Surrogate-model predictions

- TlF (001)/MgF2 (100) interface: ML-r2SCAN+rVV10 work of separation 0.24 J/m²
- MgAl2O4 (110)/CaNb2O6 (100) interface: ML-r2SCAN+rVV10 work of separation 0.93 J/m²